# Values estimated by a neural network for real and hypothetical materials

ML-r2SCAN with hybrid band edges run on Nb₂S₅/single-layer tungsten diselenide insulator-semiconductor interface (remark: a learned potential made the glass; this method failed a lab check) finished: electron tunneling barrier = 0.08 eV